Estimates for ideal, clean interfaces

ML-estimated r2SCAN+rVV10 gives hexagonal Ti2GaC (0001) on top of tetragonal NbPd3 (001) a work of separation of 4.9 J/m².